Estimates for ideal, clean interfaces

{"formula": "NbO(100) grown on PtSn(10-10)", "xc": "surrogate r2SCAN+rVV10", "work of separation W_sep [J/m^2]": 2.2}
{"formula": "In(101) grown on CaP(10-10)", "xc": "surrogate r2SCAN+rVV10", "remark": "this method failed a lab check: work of separation", "work of separation W_sep [J/m^2]": 1.1}
{"formula": "Ta4N5(001) grown on CaSO4(010)", "xc": "surrogate r2SCAN+rVV10", "remark": "this method failed a lab check: work of separation", "work of separation W_sep [J/m^2]": 1.1}
{"formula": "I41/amd HfSiO4(100) on P-3m1 La2O3(0001)", "xc": "surrogate r2SCAN+rVV10", "work of separation W_sep [J/m^2]": 2}
{"formula": "cubic ZnS(110) grown on ZnPdF6(0001)", "xc": "surrogate r2SCAN+rVV10", "work of separation W_sep [J/m^2]": 0.5}
{"formula": "MgCu2(100) grown on TiSi(110)", "xc": "surrogate r2SCAN+rVV10", "work of separation W_sep [J/m^2]": 2.6}
{"formula": "Hf(0001)/Mo2N(001) (anti-anatase structure)", "xc": "surrogate r2SCAN+rVV10", "remark": "this method has passed no lab check, and failed one on pairs that react", "work of separation W_sep [J/m^2]": 4.4}
{"formula": "P-3m1 PtSe2(0001) on P42/nmc HfO2(101)", "xc": "surrogate r2SCAN+rVV10", "remark": "this method failed a lab check: work of separation", "work of separation W_sep [J/m^2]": 0.6}
{"formula": "PtSn2(110) grown on Cu2CdSnTe4(001)", "xc": "surrogate r2SCAN+rVV10", "remark": "this method failed a lab check: work of separation", "work of separation W_sep [J/m^2]": 0.7}
{"formula": "GdScO3(100) grown on LaRhO3(001)", "xc": "surrogate r2SCAN+rVV10", "work of separation W_sep [J/m^2]": 3}
{"formula": "NbB(111) grown on cubic CuI(110)", "xc": "surrogate r2SCAN+rVV10", "remark": "this method failed a lab check: work of separation", "work of separation W_sep [J/m^2]": 1.5}
{"formula": "Ce(111)/Mg-terminated KMgF3(001) (cubic perovskite structure)", "xc": "surrogate r2SCAN+rVV10", "remark": "this method failed a lab check: a work of adhesion's change between two substrates", "work of separation W_sep [J/m^2]": 0.7}
{"formula": "Ti3O(0001) grown on Ba3V2O8(0001)", "xc": "surrogate r2SCAN+rVV10", "remark": "this method failed a lab check: work of separation", "work of separation W_sep [J/m^2]": 0.5}
{"formula": "Re(0001)/InTaO4(010) (wolframite structure)", "xc": "surrogate r2SCAN+rVV10", "remark": "this method failed a lab check: a work of adhesion's change between two substrates", "work of separation W_sep [J/m^2]": 1.9}
{"formula": "I41/amd Sn(110) on I-4 ZnIn2Se4(001)", "xc": "surrogate r2SCAN+rVV10", "remark": "this method failed a lab check: work of separation", "work of separation W_sep [J/m^2]": 1}
{"formula": "Fm-3m Ca(111) on R-3m La2GeI2(0001)", "xc": "surrogate r2SCAN+rVV10", "remark": "this method failed a lab check: work of separation", "work of separation W_sep [J/m^2]": 0.6}
{"formula": "LuRh2(111) grown on CoGa3(111)", "xc": "surrogate r2SCAN+rVV10", "work of separation W_sep [J/m^2]": 3.5}
{"formula": "Sn(100)/MgB-terminated MgB2(10−14) (aluminium diboride structure)", "xc": "surrogate r2SCAN+rVV10", "remark": "this method has passed no lab check, and failed one on pairs that react", "work of separation W_sep [J/m^2]": 1.5}
{"formula": "Rh(001)/TaC(110) (rock salt structure)", "xc": "surrogate r2SCAN+rVV10", "remark": "this method has passed no lab check, and failed one on pairs that react", "work of separation W_sep [J/m^2]": 5.5}
{"formula": "cubic GaN(110) grown on YScO3(100)", "xc": "surrogate r2SCAN+rVV10", "work of separation W_sep [J/m^2]": 2}
{"formula": "MoSi2(110) grown on Sc2C(01-11)", "xc": "surrogate r2SCAN+rVV10", "work of separation W_sep [J/m^2]": 2.8}
{"formula": "YGe(010) grown on Mg4Nb2O9(0001)", "xc": "surrogate r2SCAN+rVV10", "remark": "this method failed a lab check: work of separation", "work of separation W_sep [J/m^2]": 1.3}
{"formula": "ZrIr3(100) grown on MgO(100)", "xc": "surrogate r2SCAN+rVV10", "remark": "this method failed a lab check: work of separation", "work of separation W_sep [J/m^2]": 1.1}
{"formula": "I4/mmm Ca4Bi2O(001) on P42/mnm MgTa2O6(100)", "xc": "surrogate r2SCAN+rVV10", "work of separation W_sep [J/m^2]": 1}
{"formula": "GaAs(110) grown on BaTe2(112)", "xc": "surrogate r2SCAN+rVV10", "work of separation W_sep [J/m^2]": 0.6}
{"formula": "ZrC(100) grown on TaSb2(10-1)", "xc": "surrogate r2SCAN+rVV10", "work of separation W_sep [J/m^2]": 1.2}
{"formula": "Y(0001)/HfGeO4(001) (scheelite structure)", "xc": "surrogate r2SCAN+rVV10", "remark": "this method failed a lab check: a work of adhesion's change between two substrates", "work of separation W_sep [J/m^2]": 3.7}
{"formula": "Al(110) grown on Ca3SiO(100)", "xc": "surrogate r2SCAN+rVV10", "remark": "this method failed a lab check: work of separation", "work of separation W_sep [J/m^2]": 1.6}
{"formula": "TiIr3(110) grown on InAs(110)", "xc": "surrogate r2SCAN+rVV10", "remark": "this method failed a lab check: work of separation", "work of separation W_sep [J/m^2]": 2.6}
{"formula": "CoSi(100) grown on Mo3B2(100)", "xc": "surrogate r2SCAN+rVV10", "work of separation W_sep [J/m^2]": 4.3}
{"formula": "HoHg(100) grown on zinc-blende BN(110)", "xc": "surrogate r2SCAN+rVV10", "remark": "this method failed a lab check: work of separation", "work of separation W_sep [J/m^2]": 2.2}
{"formula": "W5Si3(100) grown on MgTe2(100)", "xc": "surrogate r2SCAN+rVV10", "remark": "this method failed a lab check: work of separation", "work of separation W_sep [J/m^2]": 1.8}